| compound | theory | remark | electron barrier height [eV] |
|---|---|---|---|
| single-layer SnS in contact with NiSi₂(110) | ML-r2SCAN+rVV10 with HSE06 band edges | this method failed a lab check | 1.14 |
| single-layer BiOI in contact with Cu₃Au(111) | ML-r2SCAN+rVV10 with HSE06 band edges | this method failed a lab check | -0.45 |
| single-layer antimonene in contact with Ag(111) | ML-r2SCAN+rVV10 with HSE06 band edges | this method failed a lab check | 0.59 |
| monolayer SnO on VN(100) | ML-r2SCAN+rVV10 with HSE06 band edges | this method failed a lab check | 1.45 |
| monolayer ZrS3 on VS2 | ML-r2SCAN+rVV10 with HSE06 band edges | this method failed a lab check | 0.95 |
| single-layer SnS₂ in contact with Zr(101̄0) | ML-r2SCAN+rVV10 with HSE06 band edges | this method failed a lab check | 0.72 |
| single-layer SnS in contact with Cu₃Au(111) | ML-r2SCAN+rVV10 with HSE06 band edges | this method failed a lab check | 1.00 |
| single-layer GeS in contact with Ta₂Se | ML-r2SCAN+rVV10 with HSE06 band edges | this method failed a lab check | 0.81 |
| monolayer BiOI on graphite | ML-r2SCAN+rVV10 with HSE06 band edges | this method failed a lab check | -0.15 |
| single-layer SnSe in contact with TiN(100) | ML-r2SCAN+rVV10 with HSE06 band edges | this method failed a lab check | 0.09 |
| single-layer GeSe in contact with CoSi₂(111) | ML-r2SCAN+rVV10 with HSE06 band edges | this method failed a lab check | 1.16 |
| single-layer MoSe₂ in contact with Pt(111) | ML-r2SCAN+rVV10 with HSE06 band edges | this method failed a lab check | 1.02 |